Learned estimates of DFT results for real and hypothetical materials (not first-principles results)

cubic HoTe(100) on a cubic MgTe$_{2}$(100) substrate | ML-r²SCAN+rVV10 (remark: this method failed a lab check) | interface separation energy: 1.0 J/m2
rock-salt LuN(100) on a tetragonal Sr$_{4}$As$_{2}$O(101) substrate | ML-r²SCAN+rVV10 (remark: this method failed a lab check) | interface separation energy: 0.8 J/m2
tetragonal Ba$_{2}$PbO$_{4}$(001) on an orthorhombic Ca$_{3}$SiO(001) substrate | ML-r²SCAN+rVV10 (remark: this method failed a lab check) | interface separation energy: 1.6 J/m2
WC-type MoP(0001) on a cubic GaP(111)A substrate, lattice match 4 | ML-r²SCAN+rVV10 (remark: this method failed a lab check) | interface separation energy: 3.4 J/m2
Fm-3m LiBr(110) on I-42d AgAlTe2(101) | ML-r²SCAN+rVV10 (remark: this method failed a lab check) | interface separation energy: 0.3 J/m2
tetragonal MgSiAs$_{2}$(001) on a cubic RbCl(110) substrate | ML-r²SCAN+rVV10 (remark: this method failed a lab check) | interface separation energy: 0.4 J/m2
Fd-3m MgCu2(111) on Fm-3m LiF(100) | ML-r²SCAN+rVV10 (remark: this method failed a lab check) | interface separation energy: 0.4 J/m2
tetragonal Zn$_{3}$P$_{2}$(100) on a stannite Ag$_{2}$ZnSnS$_{4}$(001) substrate | ML-r²SCAN+rVV10 (remark: this method failed a lab check) | interface separation energy: 0.7 J/m2
D03 Fe$_{3}$Al(111) on a trigonal Ge$_{2}$Sb$_{2}$Te$_{5}$(0001) substrate | ML-r²SCAN+rVV10 (remark: this method failed a lab check) | interface separation energy: 2.2 J/m2
cubic HfO$_{2}$(110) on an orthorhombic Bi$_{2}$GeO$_{5}$(110) substrate | ML-r²SCAN+rVV10 (remark: this method failed a lab check) | interface separation energy: 1.9 J/m2
C2/c Cu6Sn5(100) on P6422 TaSi2(10-10) | ML-r²SCAN+rVV10 (remark: this method failed a lab check) | interface separation energy: 2.6 J/m2
cubic SiGe(110) on a cubic BeSe(100) substrate, lattice match 2 | ML-r²SCAN+rVV10 (remark: this method failed a lab check) | interface separation energy: 1.0 J/m2